* InxAl1−xAs (x = 0.4375)/ZnxMg1−xSe (x = 0.375) interface, strained to InP (001): ML-HSE06 with spin–orbit coupling (remark: this method failed a lab check) Ec(second layer) - Ec(first layer) 0.16 eV
* AlxGa1−xN (x = 0.6875)/ZnO interface, strained to ZnO (10−10): ML-HSE06 with spin–orbit coupling (remark: this method failed a lab check) Ec(second layer) - Ec(first layer) -0.99 eV
* GaAs0.625P0.375/Si0.875Sn0.125 on GaAs0.875P0.125(001): ML-HSE06 with spin–orbit coupling (remark: this method failed a lab check) Ec(second layer) - Ec(first layer) -0.53 eV
* GaAs1−xSbx (x = 0.625)/InxAl1−xAs (x = 0.25) interface, strained to InP (110): ML-HSE06 with spin–orbit coupling (remark: this method failed a lab check) Ec(second layer) - Ec(first layer) 0.18 eV
* AlAs1−xSbx (x = 0.1875)/In0.5Al0.4375Ga0.0625P interface, strained to GaAs (001): ML-HSE06 with spin–orbit coupling (remark: this method failed a lab check) Ec(second layer) - Ec(first layer) 0.09 eV
* AlAs1−xSbx (x = 0.1875)/AlAs interface, strained to GaAs (001): ML-HSE06 with spin–orbit coupling (remark: this method failed a lab check) Ec(second layer) - Ec(first layer) 0.05 eV
* InxGa1−xP (x = 0.4375)/AlAs1−xSbx (x = 0.75) interface, strained to InAs (001): ML-HSE06 with spin–orbit coupling (remark: this method failed a lab check) Ec(second layer) - Ec(first layer) 0.77 eV
* GaAs0.625P0.1875Sb0.1875/In0.125Al0.3125Ga0.5625As on AlAs0.4375P0.5625(001): ML-HSE06 with spin–orbit coupling (remark: this method failed a lab check) Ec(second layer) - Ec(first layer) 0.01 eV
* CdS0.375Te0.625/Hg0.6875Zn0.0625Cd0.25Te on MgSe0.3125Te0.6875(110): ML-HSE06 with spin–orbit coupling (remark: this method failed a lab check) Ec(second layer) - Ec(first layer) -0.34 eV
* InAs1−xPx (x = 0.1875)/AlxGa1−xSb (x = 0.5625) interface, strained to AlSb (001): ML-HSE06 with spin–orbit coupling (remark: this method failed a lab check) Ec(second layer) - Ec(first layer) 1.26 eV
* InP/In0.125Al0.875As0.9375Sb0.0625 interface, strained to GaAs (001): ML-HSE06 with spin–orbit coupling (remark: this method failed a lab check) Ec(second layer) - Ec(first layer) 0.33 eV
* Al0.9375Ga0.0625As0.375P0.625/Hg0.25Zn0.75S0.5Te0.5 interface, strained to Si0.3125Ge0.6875 (001): ML-HSE06 with spin–orbit coupling (remark: this method failed a lab check) Ec(second layer) - Ec(first layer) -0.02 eV